ScInZn<sub>3</sub>O<sub>6</sub> (space group R3m) | ML-r2SCAN meta-GGA | electronic permittivity 4.20